# ML estimates for known or invented materials

[ML-r2SCAN] Pb2CuFeO3N in P4/nmm: equivalent Debye temperature for the first phonon frequency moment = 500 K